Estimates, from a fitted model

# ML-estimated volume per atom [Å^3]
YbPt2Rh: 16.4
Ba3AlSbO7: 15.0
Ba11P10: 33
Dy3InFeS7: 21
Ba3YbInS6: 27
Tl2AsSe3: 29
Na2H4C6S4O5: 13.6
SbGe: 26